Surrogate-model predictions

[ML-estimated r2SCAN+rVV10] TaTe4(110) (P4/mcc) on top of KF(100) (Fm-3m) (remark: this method failed a lab check: work of separation): work of separation = 0.16 J/m²
[ML-estimated r2SCAN+rVV10] ThGe(100) (Fm-3m) on top of Sr3Ti2O7(001) (I4/mmm) (remark: this method failed a lab check: work of separation): work of separation = 1 J/m²
[ML-estimated r2SCAN+rVV10] Cmcm Pd3Te2(010) on Cmcm LaRh(010): work of separation = 2.23 J/m²
[ML-estimated r2SCAN+rVV10] Pt2Te3(0001) (R-3m) on top of YSi(001) (Cmcm): work of separation = 0.98 J/m²
[ML-estimated r2SCAN+rVV10] SrSn2As2(0001) (R-3m) on top of Bi2Ru2O7(111) (Fd-3m): work of separation = 1.01 J/m²
[ML-estimated r2SCAN+rVV10] Im-3m W(110) on P63/mmc Tm(0001): work of separation = 3.71 J/m²
[ML-estimated r2SCAN+rVV10] Be(0001) (P63/mmc) on top of La2GeI2(0001) (R-3m) (remark: this method failed a lab check: work of separation): work of separation = 0.27 J/m²
[ML-estimated r2SCAN+rVV10] CoSi(110) (P213) on top of TaO2(100) (P42/mnm): work of separation = 1.21 J/m²
[ML-estimated r2SCAN+rVV10] SrMg(100) (Pm-3m) on top of Ni5Ge3(100) (C2): work of separation = 2.69 J/m²
[ML-estimated r2SCAN+rVV10] Li(110)/MoSi2(101) stack (remark: this method has passed no lab check, and failed one on pairs that react): work of separation = 2.31 J/m²
[ML-estimated r2SCAN+rVV10] LiRhO2(0001) (R-3m) on top of Rb2PtC2(10-10) (P-3m1): work of separation = 1.12 J/m²
[ML-estimated r2SCAN+rVV10] BaCO3(100) (Pnma) on top of GdAlO3(110) (Pnma): work of separation = 1.44 J/m²